According to ML-DFT (r2SCAN), a neutral strontium vacancy defect in Sr4NbIn15 (P4/mmm) (in the strontium-rich limit) has a defect formation energy of 2.06 eV.
According to ML-DFT (r2SCAN), a neutral Be vacancy in Be2VN3 (Cmc21) (Be-rich) has a defect formation energy of 5.76 eV.
At the ML-r²SCAN+rVV10 level, a neutral tellurium vacancy defect in ordered Si0.75Sn0.25Te (P4/mmm) (in the tellurium-rich limit) shows a defect formation energy of 1.64 eV.
According to ML-DFT (r2SCAN), a neutral nitrogen vacancy defect in TiCa4N4 (P-1) (in the nitrogen-rich limit) has a defect formation energy of 3.49 eV.
At the ML-DFT (r2SCAN) level, a neutral germanium vacancy defect in AlCa2GeAs (P21/m) (in the germanium-rich limit) shows a defect formation energy of 2.69 eV.
At the ML-r²SCAN+rVV10 level, a neutral indium vacancy defect in InYTeS (P21/c) (in the indium-rich limit) shows a defect formation energy of 0.25 eV.
According to ML-r²SCAN+rVV10, a neutral Se vacancy in MgHgSe2 (I-42d) (Se-rich) has a defect formation energy of 2.31 eV.
At the ML-DFT (r2SCAN) level, a neutral nitrogen vacancy defect in ordered Hf0.75Ti0.25N (I4/mmm) (in the nitrogen-rich limit) shows a defect formation energy of 3.16 eV.
At the ML-DFT (r2SCAN) level, a neutral nickel vacancy defect in Ni14La2B2SbP (P-1) (in the nickel-rich limit) shows a defect formation energy of 0.73 eV.
According to ML-DFT (r2SCAN), a neutral tin vacancy defect in SnCr5 (P-3m1) (in the tin-rich limit) has a defect formation energy of 2.13 eV.
According to ML-DFT (r2SCAN), a neutral Ni vacancy in Ni3S2 (R32) (Ni-rich) has a defect formation energy of 0.68 eV.
At the ML-r²SCAN+rVV10 level, a neutral germanium vacancy defect in germanium ditelluride (I-42d) (in the germanium-rich limit) shows a defect formation energy of 1.09 eV.
According to ML-r²SCAN+U, a neutral Y vacancy in YMo3PdO9 (P4/mmm) (Y-rich) has a defect formation energy of 8.26 eV.
According to ML-r²SCAN+rVV10, a neutral silicon vacancy defect in SiNCs3 (P-31m) (in the silicon-rich limit) has a defect formation energy of 1.86 eV.
According to ML-DFT (r2SCAN), a neutral P vacancy in Pd7SnP2 (P6/mmm) (P-rich) has a defect formation energy of 1.64 eV.
According to ML-r²SCAN+rVV10, a neutral selenium vacancy defect in TmKGeSe4 (P21) (in the selenium-rich limit) has a defect formation energy of 1.62 eV.
According to ML-r²SCAN+rVV10, a neutral indium vacancy defect in In3O4 (R-3m) (in the indium-rich limit) has a defect formation energy of 0.76 eV.
At the ML-r²SCANh level, a neutral sulfur vacancy defect in W5Na4S20 (P1) (in the sulfur-rich limit) shows a defect formation energy of 0.51 eV.
According to ML-DFT (r2SCAN), a neutral nickel vacancy defect in MgNi (P6/mmm) (in the nickel-rich limit) has a defect formation energy of 1.05 eV.
According to ML-DFT (r2SCAN), a neutral S vacancy in La4Li6ZnS10 (P-1) (S-rich) has a defect formation energy of 4.06 eV.
According to ML-DFT (r2SCAN), a neutral Ge vacancy in ZrAgGe (Pnma) (Ge-rich) has a defect formation energy of 2.33 eV.
According to ML-DFT (r2SCAN), a neutral iron vacancy defect in Fe6Ge (C2/m) (in the iron-rich limit) has a defect formation energy of 1.33 eV.
At the ML-DFT (r2SCAN) level, a neutral titanium vacancy defect in TiGe9O20 (C2/m) (in the titanium-rich limit) shows a defect formation energy of 16.05 eV.
At the ML-DFT (r2SCAN) level, a neutral O vacancy in LiSr3Ir6O19 (R3) (O-rich) shows a defect formation energy of 0.46 eV.